ML-HSE06 predicts that C13H11NO3S [P-1, triclinic] has a predicted band gap E_g of 3.72 eV.
ML-HSE06 predicts that Ag8Cr7MoCl48 [C2/m, monoclinic] has a predicted band gap E_g of 0.20 eV.
ML-G0W0 with spin-orbit coupling gives CsLuO2 [Fd-3m, cubic] a predicted band gap E_g of 4.81 eV.
ML-HSE06 predicts that ordered Ba0.8Ca0.2Cl2 [R-3m, rhombohedral] has a predicted band gap E_g of 6.49 eV.
ML-HSE06 predicts that K2CdGa(C2O4)4·8H2O [I-4, tetragonal] has a predicted band gap E_g of 3.69 eV.
ML-HSE06 predicts that SrO2 [Pnma, orthorhombic] has a predicted band gap E_g of 4.46 eV.
ML-HSE06 predicts that K2HfZn2Te5Se3 [P4_2/mcm, tetragonal] has a predicted band gap E_g of 1.35 eV.
ML-HSE06 predicts that K2Mg5TiO8 [P21] has a predicted band gap E_g of 5.41 eV.
ML-PBE0 gives HfZr2TiO8 [P-1, triclinic] a predicted band gap E_g of 5.38 eV.
ML-HSE06 gives K7NaSc2I2Br12 [Cmc21] a predicted band gap E_g of 4.21 eV.
ML-HSE06 gives Ag2Mo6Se3S3 [P-3] a predicted band gap E_g of 0.00 eV.
ML-HSE06 gives Nb2B2As [Pmmn, orthorhombic] a predicted band gap E_g of 0.00 eV.